Estimates, from a fitted model

The room-temperature ML-estimated band gap of Zn0.97Cd0.03Te comes to 2.35 electron-volts.